Properties predicted by machine learning for real and hypothetical materials (not calculations)

Q: What does ML-r2SCAN+D3 give for amorphous As25Si13Te50Se12 (remark: a learned potential made the glass)?
A: The E_form is 0.03 eV atom⁻¹.

Q: What does ML-r2SCAN+D3 give for Se0.54As0.36Ga0.07Si0.03 glass (remark: a learned potential made the glass)?
A: The E_form is -0.14 eV atom⁻¹.

Q: What does ML-r2SCAN meta-GGA give for silicon yttrium oxynitride glass (Si0.81Y0.19O1.117N0.526) (remark: a learned potential made the glass)?
A: The E_form is -2.40 eV atom⁻¹.

Q: What does ML-r2SCAN meta-GGA give for zinc silicon tantalum oxynitride glass (Zn0.45Si0.43Ta0.12O1.073N0.358) (remark: a learned potential made the glass)?
A: The E_form is -2.09 eV atom⁻¹.

Q: What does ML-r2SCAN meta-GGA give for Al0.66La0.17Si0.11Ti0.06O1.58 glass (remark: a learned potential made the glass)?
A: The E_form is -3.24 eV atom⁻¹.

Q: What does ML-r2SCAN+D3 give for Se0.87Si0.13 glass (remark: a learned potential made the glass)?
A: The E_form is -0.09 eV atom⁻¹.

Task: estimate the ML-r2SCAN+D3 result for Se0.4Ge0.28Si0.17Te0.15 glass (remark: a learned potential made the glass).
Answer: E_form -0.15 eV atom⁻¹

Task: estimate the ML-r2SCAN meta-GGA result for amorphous S87Sr13 oxide (remark: a learned potential made the glass).
Answer: E_form -2.14 eV atom⁻¹

Q: What does ML-r2SCAN+D3 give for amorphous Ge31Si21S48 (remark: a learned potential made the glass)?
A: The E_form is -0.29 eV atom⁻¹.

Q: What does ML-r2SCAN meta-GGA give for Al0.4La0.32Ta0.28O1.78 glass (remark: a learned potential made the glass)?
A: The E_form is -3.31 eV atom⁻¹.

Q: What does ML-r2SCAN+D3 give for As0.53Se0.47 glass (remark: a learned potential made the glass)?
A: The E_form is 0.02 eV atom⁻¹.

Task: estimate the ML-r2SCAN meta-GGA result for Al0.42Y0.42Si0.16O1.58 glass (remark: a learned potential made the glass).
Answer: E_form -3.40 eV atom⁻¹

Task: estimate the ML-r2SCAN meta-GGA result for aluminum gallium oxynitride glass (Al0.61Ga0.39O1.245N0.17) (remark: a learned potential made the glass).
Answer: E_form -2.55 eV atom⁻¹

Q: What does ML-r2SCAN+D3 give for S0.4As0.23Te0.16Ge0.13Sb0.08 glass (remark: a learned potential made the glass)?
A: The E_form is -0.09 eV atom⁻¹.

Q: What does ML-r2SCAN+D3 give for amorphous Sb35S65 (remark: a learned potential made the glass)?
A: The E_form is -0.19 eV atom⁻¹.

Q: What does ML-r2SCAN+D3 give for As0.32Se0.32Te0.26Ga0.1 glass (remark: a learned potential made the glass)?
A: The E_form is -0.08 eV atom⁻¹.